Surrogate-model predictions

ML-HSE06 predicts that C in place of one B atom next to Li replacing a B atom in hexagonal BN (remark: shallow levels aren't counted) has a transition level below conduction band (0/-1) of 3.76 eV.
ML-estimated HSE06 gives an extra, interstitial K atom next to a N_i interstitial in zinc-blende GaP (remark: shallow levels aren't counted) a E_C − ε(+2/+1) of 2.16 eV.
estimated HSE06 predicts that a complex of a Ni_Hf substitution and a Mn atom at an interstitial site in HfO2 (Pca21) (remark: shallow levels aren't counted) has a distance of the -3/-4 level below the conduction band of 0.67 eV.
ML-predicted HSE06 predicts that an Y_Ga substitution paired with an O_i interstitial in beta-Ga2O3 (C2/m) (remark: shallow levels aren't counted) has an energy of the +1/0 transition below the conduction band bottom of 2.77 eV.
surrogate HSE06 predicts that Ag on Zn's site next to Li on Zn's site in zinc-blende ZnS (F-43m) (remark: shallow levels aren't counted) has a transition level below conduction band (0/-1) of 3 eV.
ML-predicted HSE06 gives an empty Sn lattice site adjacent to one C atom in place of a host O atom in rutile SnO2 (P42/mnm) (remark: shallow levels aren't counted) a CBM-referenced depth of ε(+3/+2) of 1.46 eV.
estimated HSE06 gives the nearest-neighbour pair of substitutional Mg on the Zr site and the Ca-on-Zr substitution in baddeleyite (ZrO2) (remark: shallow levels aren't counted) a 0/-2 level below the conduction band minimum of 3.88 eV.
ML-predicted HSE06 predicts that a complex of silver in place of one silicon atom and boron at a silicon site in diamond cubic Si (Fd-3m) (remark: shallow levels aren't counted) has a CBM-referenced depth of ε(+1/0) of 1.06 eV.
ML-HSE06 gives Hf at a Zn site paired with substitutional O on the In sublattice in InGaZnO4 (P2/m) (an ordered alloy) (remark: shallow levels aren't counted) an energy of the +1/0 transition below the conduction band bottom of 0.01 eV.
ML-estimated HSE06 gives Sr on Si's site next to interstitial Na in alpha-quartz SiO2 (remark: shallow levels aren't counted) a depth of the +1/0 level below the CBM of 6.14 eV.
estimated HSE06 predicts that one Cr atom in an interstitial position in the first coordination shell of the Co interstitial in HfZrO4 (Pc) (an ordered alloy) (remark: shallow levels aren't counted) has a charge transition level (+2/+1) below the conduction band minimum of 2.15 eV.
ML-estimated HSE06 gives F on Sb's site next to Se on Sb's site in zinc-blende GaSb (remark: shallow levels aren't counted) a CBM-referenced depth of ε(+1/-1) of 0.27 eV.
estimated HSE06 gives a Pt_Si substitution next to Ta replacing a C atom in 3C-SiC (remark: shallow levels aren't counted) an energy of the 0/-1 transition below the conduction band bottom of 0.5 eV.